Estimates from a network trained on simulations for materials that may not exist:

| Crystal | Space group | Case | Method | Remark | Donor ionization energy (+/0) [eV] |
|---|---|---|---|---|---|
| orthorhombic La₂WO₆ | Pmn2₁ | Hf_La | ML-DFT-HSE06 | further charges may be stable | 0.71 |
| MgZn2Se3 | Cc | Nd on Zn's site | ML-DFT-HSE06 | further charges may be stable; 4f levels left out | 0.03 |
| orthorhombic ZnP₂O₆ | Pbcn | F_O | ML-DFT-HSE06 | further charges may be stable | 1.76 |
| orthorhombic KAg₂NbSe₄ | Ama2 | Ag_Nb | ML-r2SCAN+rVV10 with HSE06 band edges | further charges may be stable | 1.94 |
| triclinic Sc₁₀Ga₂Se₉S₉ | P1̄ | Zr_Sc | ML-r2SCAN with HSE06 band edges | further charges may be stable | 0.22 |
| hexagonal CaAl₂O₄ | P6₃22 | Oᵢ | ML-r2SCAN with HSE06 band edges | further charges may be stable | 5.24 |
| C32H28F6P8O4Zn | P-1 | F vacancy | ML-r2SCAN+rVV10 with HSE06 band edges | further charges may be stable | 3.73 |
| Cs2UO2(P2O7) | Pmmn | interstitial H | ML-DFT-HSE06 | further charges may be stable | 1.54 |
| Tb3ONSe2 | C2/m | Nb on O's site | ML-r2SCAN with HSE06 band edges | further charges may be stable; 4f levels left out | 0.98 |
| trigonal Cs₂Ce(PO₄)₂ | P3̄m1 | Cs_Ce | ML-r2SCAN with HSE06 band edges | further charges may be stable | 2.90 |
| In2AlN3 | Cmc21 | Cr on In's site | ML-DD-RSH-CAM | further charges may be stable | 0.53 |
| orthorhombic CdCaS₂ | Pna2₁ | Al_Cd | ML-DFT-HSE06 | further charges may be stable | 0.11 |